Output of a DFT surrogate for materials that may not exist (not simulated directly).

Calculations on cubic Ir (111) on tetragonal Ba2PbO4 (001) with ML-r2SCAN+rVV10 (remark: this method failed a lab check) yield a separation work of 1.3 J/m^2.
With ML-r2SCAN+rVV10, we obtain for Im-3m Nb(110) on Pm-3m LaCd(110) (remark: this method failed a lab check) a separation work of 2.6 J/m^2.
Calculations on rhombohedral Ni3Se2 (10-11) on cubic Cs2TeCl6 (110) with ML-r2SCAN+rVV10 (remark: this method failed a lab check) yield a separation work of 0.3 J/m^2.
With ML-r2SCAN+rVV10, we obtain for C2 Ni5Ge3(100) on P63/mmc Ti2GaN(0001) (remark: this method failed a lab check) a separation work of 4.8 J/m^2.
Calculations on tetragonal CaO2 (001) on orthorhombic PdSe2 (001) with ML-r2SCAN+rVV10 (remark: this method failed a lab check) yield a separation work of 0.4 J/m^2.
With ML-r2SCAN+rVV10, we obtain for hexagonal Nb3S4 (10-10) on cementite-type Cr3C (011) (remark: this method failed a lab check) a separation work of 2.9 J/m^2.
Calculations on I41/amd Mg2NF(001) on P-3m1 Mg3Sb2(0001) with ML-r2SCAN+rVV10 (remark: this method failed a lab check) yield a separation work of 1.1 J/m^2.
Calculations on hexagonal VP (10-10) on fergusonite GdNbO4 (110) with ML-r2SCAN+rVV10 (remark: this method failed a lab check) yield a separation work of 0.7 J/m^2.
With ML-r2SCAN+rVV10, we obtain for Ruddlesden-Popper Ba2ZrS4 (001) on hexagonal AlB2 (0001), lattice match 3 (remark: this method failed a lab check) a separation work of 1.0 J/m^2.
With ML-r2SCAN+rVV10, we obtain for cubic MgAu (110) on cubic InAs (110), lattice match 2 (remark: this method failed a lab check) a separation work of 1.2 J/m^2.
With ML-r2SCAN+rVV10, we obtain for I4/mmm In(110) on I41/amd YVO4(100) (remark: this method failed a lab check) a separation work of 0.5 J/m^2.
With ML-r2SCAN+rVV10, we obtain for Fm-3m LaS(100) on Fm-3m TaN(100) (remark: this method failed a lab check) a separation work of 1.2 J/m^2.
With ML-r2SCAN+rVV10, we obtain for grossite CaAl4O7 (100) on hexagonal Ru (0001) (remark: this method failed a lab check) a separation work of 1.2 J/m^2.
With ML-r2SCAN+rVV10, we obtain for orthorhombic Ca2Sn (001) on olivine-type Ca2GeO4 (100) (remark: this method failed a lab check) a separation work of 1.3 J/m^2.
Calculations on B2 ErMg (100) on cubic CaO (100), lattice match 2 with ML-r2SCAN+rVV10 (remark: this method failed a lab check) yield a separation work of 0.9 J/m^2.
With ML-r2SCAN+rVV10, we obtain for tetragonal Sn (100) on tetragonal ZnSnAs2 (101) (remark: this method failed a lab check) a separation work of 0.8 J/m^2.
Calculations on tetragonal InGaP2 (100) [zincblende (110)] on cubic HfO2 (111) with ML-r2SCAN+rVV10 (remark: this method failed a lab check) yield a separation work of 0.6 J/m^2.
Calculations on CsCl-type PrCd (100) on cubic YPt3 (100) with ML-r2SCAN+rVV10 (remark: this method failed a lab check) yield a separation work of 4.4 J/m^2.
With ML-r2SCAN+rVV10, we obtain for cubic V3Sn (100) on monoclinic ZnAs2 (100) (remark: this method failed a lab check) a separation work of 2.2 J/m^2.
With ML-r2SCAN+rVV10, we obtain for orthorhombic HfSi2 (010) on monoclinic Nb2O5 (001) (remark: this method failed a lab check) a separation work of 2.1 J/m^2.
With ML-r2SCAN+rVV10, we obtain for monoclinic Ni3Sn4 (001) on palmierite-type Sr3V2O8 (0001) (remark: this method failed a lab check) a separation work of 0.7 J/m^2.
With ML-r2SCAN+rVV10, we obtain for Im-3m K(110) on C2/m Ga2O3(100) (remark: this method failed a lab check) a separation work of 0.6 J/m^2.
With ML-r2SCAN+rVV10, we obtain for tetragonal CoPt (100) on trigonal CuScS2 (11-20) (remark: this method failed a lab check) a separation work of 2.1 J/m^2.
With ML-r2SCAN+rVV10, we obtain for cubic BaS (100) on rhombohedral CaCN2 (11-20) (remark: this method failed a lab check) a separation work of 0.6 J/m^2.